Estimates, from a fitted model

AgO₄Ti [P2₁/c] / ML-estimated lattice thermal conductivity / 11.3 W m⁻¹ K⁻¹
The ML-estimated lattice thermal conductivity of DyRbSb equals 1.81 W/(m K).
Take the ML-estimated lattice thermal conductivity of HoSi2Cu to be 6.7 W/(m K).